Estimates, from a fitted model

# ML-estimated lattice thermal conductivity [W/(m K)]; ML-estimated volume per atom [Å^3]; ML-estimated room-temperature thermal conductivity [W/(cm K)]; ML-estimated Debye characteristic temperature [K]
Ba₅Sb₆In₂ | 0.72 36.9 0.0084 177
Ce4Fe2As5 | 3.10 22.5 0.0183 262
BiYbZn | 2.07 26.7 0.0166 165
La₀.₈₈₁₁Ce₀.₀₀₈₉Fe₄Sb₁₂.₀₂ [Im3̄, cubic] | 1.50 22.4 0.0186 311
Sb₂TeSe₀.₀₄I₀.₉₆ | 0.61 34.9 0.0061 150
TiGeOs₂ | 12.4 13.91 0.120 404
CeCSi3 | 7.8 16.41 0.092 457
Nb₀.₈₅Co₀.₉Rh₀.₁Sb | 3.70 17.70 0.052 359